Surrogate-model predictions

- Fd-3m Ca2Nb2O7(110) on I41/amd TiO2(101): ML-r2SCAN+rVV10 work of separation 1 J/m²
- rhombohedral RbLuS$_2$(10$\bar{1}$4) grown on cubic SrZrO$_3$(110): ML-r2SCAN+rVV10 work of separation 0.8 J/m²
- body-centered cubic Ta(111) grown on L12 ThRh$_3$(100): ML-r2SCAN+rVV10 work of separation 6 J/m²
- P6/mmm NbB2(11-20) on Fm-3m Cu(110): ML-r2SCAN+rVV10 work of separation 3.4 J/m²